A fitted model's guesses for known or invented materials (not simulated directly)

With ML-r²SCAN, we obtain for the (100) surface of Sc2MgTe4 [Pnma] an ionization potential (IP) of 5.61 eV.